Surrogate-model predictions

formula & functional & W_sep [J/m^2] \\
\hline
Fd-3m HfMo2(111) on P63/mmc Hf(0001) & estimated r²SCAN+rVV10 & 5.8 \\
PaIr3(100)/SrNb4O6(001) interface & estimated r²SCAN+rVV10 & 2.72 \\